Estimates for ideal, clean interfaces

Calculations on LaPb₃ (110) (Pm3̄m) on GeTe (112̄0) (R3m) with estimated r²SCAN+rVV10 (remark: this method failed a lab check: work of separation) yield an ideal work of separation of 0.93 J/m2.
Calculations on Pd (111) on top of NaTaO₃ (120) with estimated r²SCAN+rVV10 (remark: this method failed a lab check: a work of adhesion's change between two substrates) yield an ideal work of separation of 0.83 J/m2.
With estimated r²SCAN+rVV10, we obtain for Cmcm Hf3AlN(010) on I4/mmm Cs2HgO2(001) (remark: this method failed a lab check: work of separation) an ideal work of separation of 0.77 J/m2.
With estimated r²SCAN+rVV10, we obtain for Fd-3m SrPd2(111) on P63mc PbI2(0001) (remark: this method failed a lab check: work of separation) an ideal work of separation of 0.77 J/m2.
With estimated r²SCAN+rVV10, we obtain for TiSi₂ (010) (Cmcm) on RbI (100) (Fm3̄m) (remark: this method failed a lab check: work of separation) an ideal work of separation of 0.53 J/m2.
With estimated r²SCAN+rVV10, we obtain for Sr (111) on top of YF₃ (001) (remark: this method failed a lab check: a work of adhesion's change between two substrates) an ideal work of separation of 0.89 J/m2.
Calculations on W (110) (Im3̄m) on ZrGe (001) (Pnma) with estimated r²SCAN+rVV10 yield an ideal work of separation of 3.45 J/m2.
With estimated r²SCAN+rVV10, we obtain for Ag₂O₃ (010) (Fdd2) on Cu₂GeS₃ (010) (Cc) an ideal work of separation of 2.67 J/m2.
Calculations on P63/mmc Ti2GaC(0001) on Fm-3m Cs2TeBr6(100) with estimated r²SCAN+rVV10 (remark: this method failed a lab check: work of separation) yield an ideal work of separation of 0.71 J/m2.
With estimated r²SCAN+rVV10, we obtain for La (100) (Fm3̄m) on SrMoO₄ (001) (I4₁/a) (remark: this method failed a lab check: work of separation) an ideal work of separation of 2.48 J/m2.
Calculations on Cmcm TiSi2(021) on Fm-3m CoSi2(110) with estimated r²SCAN+rVV10 yield an ideal work of separation of 3.06 J/m2.
With estimated r²SCAN+rVV10, we obtain for Fm-3m K2SnCl6(110) on R-3m KYS2(0001) an ideal work of separation of 0.25 J/m2.
Calculations on Au (001) on top of MoN (101̄1) with estimated r²SCAN+rVV10 (remark: this method has passed no lab check, and failed one on pairs that react) yield an ideal work of separation of 2.55 J/m2.
With estimated r²SCAN+rVV10, we obtain for R-3m PtCoO2(0001) on Fd-3m Gd2Ti2O7(100) (remark: this method failed a lab check: work of separation) an ideal work of separation of 1.82 J/m2.
With estimated r²SCAN+rVV10, we obtain for Nb (100) (Im3̄m) on V₅Si₃ (110) (I4/mcm) an ideal work of separation of 4.64 J/m2.
With estimated r²SCAN+rVV10, we obtain for In (101) (I4/mmm) on AgBr (100) (Fm3̄m) (remark: this method failed a lab check: work of separation) an ideal work of separation of 0.71 J/m2.
With estimated r²SCAN+rVV10, we obtain for Cu₁₅Si₄ (100) (I4̄3d) on SiO₂ (001) (P4₁2₁2) (remark: this method failed a lab check: work of separation) an ideal work of separation of 1.38 J/m2.
With estimated r²SCAN+rVV10, we obtain for I4/mcm Ta5Si3(110) on Fm-3m Al(110) an ideal work of separation of 3.55 J/m2.
With estimated r²SCAN+rVV10, we obtain for YB₁₂ (111) (Fm3̄m) on NiSb₂ (010) (Pnnm) an ideal work of separation of 1.73 J/m2.
With estimated r²SCAN+rVV10, we obtain for NbP (001) (I4₁md) on VN (100) (Fm3̄m) an ideal work of separation of 3.21 J/m2.
With estimated r²SCAN+rVV10, we obtain for Nb₄O₅ (201) (P4₂/nmc) on YZn (111) (Pm3̄m) an ideal work of separation of 2.17 J/m2.
Calculations on YGe (010) (Cmcm) on PdHg (110) (P4/mmm) with estimated r²SCAN+rVV10 yield an ideal work of separation of 2.34 J/m2.
Calculations on Au (111) (Fm3̄m) on TiTe₂ (0001) (P3̄m1) with estimated r²SCAN+rVV10 yield an ideal work of separation of 0.79 J/m2.
Calculations on I4/mcm Pt3Ge(101) on Pm-3m CuAu3(100) with estimated r²SCAN+rVV10 yield an ideal work of separation of 3.02 J/m2.